Surrogate-model predictions

Task: estimate the ML-predicted r2SCAN+rVV10 result for Pd(111) (Fm-3m) deposited on OsSi(110) (P213) (remark: this method failed a lab check: work of separation).
Answer: work of separation 4.2 J/m²

Q: What does ML-predicted r2SCAN+rVV10 give for Hf5Te4(110) (I4/m) deposited on BiVO4(010) (C2/c) (remark: this method failed a lab check: work of separation)?
A: The work of separation is 1.3 J/m².

Task: estimate the ML-predicted r2SCAN+rVV10 result for Cu3Au(110) (Pm-3m) deposited on VTc(111) (Pm-3m).
Answer: work of separation 4.2 J/m²

Q: What does ML-predicted r2SCAN+rVV10 give for Ti3Al(0001) (P63/mmc) deposited on Ti3AlC(111) (Pm-3m)?
A: The work of separation is 5.6 J/m².

Q: What does ML-predicted r2SCAN+rVV10 give for Gd3BiO3(100) (C2/m) deposited on NaCl(100) (Fm-3m)?
A: The work of separation is 0.4 J/m².

Q: What does ML-predicted r2SCAN+rVV10 give for Nb(110) (Im-3m) deposited on BaO(100) (Fm-3m) (remark: this method failed a lab check: work of separation)?
A: The work of separation is 1.4 J/m².

Q: What does ML-predicted r2SCAN+rVV10 give for Rb2O(111) (Fm-3m) deposited on RbHoO2(10-11) (R-3m)?
A: The work of separation is 0.5 J/m².

Task: estimate the ML-predicted r2SCAN+rVV10 result for CdS(110) (F-43m) deposited on SnF3(100) (Fm-3m).
Answer: work of separation 0.6 J/m²

Task: estimate the ML-predicted r2SCAN+rVV10 result for MnBi(10-10) (P63/mmc) deposited on CuInO2(11-20) (R-3m) (remark: this method failed a lab check: work of separation).
Answer: work of separation 1.1 J/m²

Q: What does ML-predicted r2SCAN+rVV10 give for La(111) on TiSi2(001) (C54 structure) (remark: this method has passed no lab check, and failed one on pairs that react)?
A: The work of separation is 2.6 J/m².

Q: What does ML-predicted r2SCAN+rVV10 give for AlB2(0001) (P6/mmm) deposited on CaPtO3(110) (Cmcm) (remark: this method failed a lab check: work of separation)?
A: The work of separation is 5.3 J/m².

Q: What does ML-predicted r2SCAN+rVV10 give for LaMg3(100) (Fm-3m) deposited on Sb2TeSe2(0001) (R3m) (remark: this method failed a lab check: work of separation)?
A: The work of separation is 1.7 J/m².

Q: What does ML-predicted r2SCAN+rVV10 give for Mo2C(111) (Pbcn) deposited on SrGa4(101) (I4/mmm)?
A: The work of separation is 3.1 J/m².

Q: What does ML-predicted r2SCAN+rVV10 give for PtTe2(0001) (P-3m1) deposited on RbI(110) (Fm-3m) (remark: this method failed a lab check: work of separation)?
A: The work of separation is 0.2 J/m².

Task: estimate the ML-predicted r2SCAN+rVV10 result for P42/mnm MgF2(100) on Pnma LaYO3(100).
Answer: work of separation 1.1 J/m²

Q: What does ML-predicted r2SCAN+rVV10 give for PtGe2(110) (Pnnm) deposited on Ti3Se4(10-10) (P63/m)?
A: The work of separation is 1.4 J/m².

Q: What does ML-predicted r2SCAN+rVV10 give for ZrW2(111) (Fd-3m) deposited on TaSi2(0001) (P6422)?
A: The work of separation is 5.4 J/m².

Q: What does ML-predicted r2SCAN+rVV10 give for Rh(100) (Fm-3m) deposited on Ti2N(111) (P42/mnm)?
A: The work of separation is 5.5 J/m².

Q: What does ML-predicted r2SCAN+rVV10 give for Zr5Al3C(10-10) (P63/mcm) deposited on SnSe(010) (Cmcm) (remark: this method failed a lab check: work of separation)?
A: The work of separation is 1.5 J/m².

Task: estimate the ML-predicted r2SCAN+rVV10 result for La2BiO2(101) (I4/mmm) deposited on Nb(100) (Im-3m).
Answer: work of separation 2.3 J/m²

Q: What does ML-predicted r2SCAN+rVV10 give for Mo3Si(100) (Pm-3n) deposited on Sc2Te3(001) (Fddd) (remark: this method failed a lab check: work of separation)?
A: The work of separation is 1.7 J/m².

Task: estimate the ML-predicted r2SCAN+rVV10 result for MoGe2(001) (Pnma) deposited on MgO(100) (Fm-3m) (remark: this method failed a lab check: work of separation).
Answer: work of separation 0.9 J/m²

Q: What does ML-predicted r2SCAN+rVV10 give for Cs2TeBr6(100) (Fm-3m) deposited on CaZnF4(001) (I41/a)?
A: The work of separation is 0.2 J/m².

Task: estimate the ML-predicted r2SCAN+rVV10 result for Ibam Ti6Ge5(010) on Pm-3m NdZn(100).
Answer: work of separation 2.7 J/m²